formula & space group & functional & E_coh with spin-orbit coupling [eV per atom] \\
\hline
Hf2Co3Cu4 & #2 & ML-r²SCAN & 4.79 \\
Na2TaTe3O12 & #166 & ML-r²SCAN & 4.32 \\